Estimated by a model fitted to DFT

| Compound | System | Method | Migration barrier [eV] |
|---|---|---|---|
| zinc-blende GaP | carbon interstitial migration, -2 charge state | ML-DFT (r2SCAN) | 1.13 |
| corundum Al2O3 | nitrogen interstitial migration, +1 charge state | ML-hybrid DFT (HSE06) | 2.82 |